Machine-learning estimates for possibly hypothetical materials (not first-principles results):

Ge<sub>0.33</sub>As<sub>0.23</sub>S<sub>0.23</sub>Se<sub>0.21</sub> glass
functional: ML-r²SCAN+rVV10
remark: a learned potential made the glass
density: 4.13 g/cm³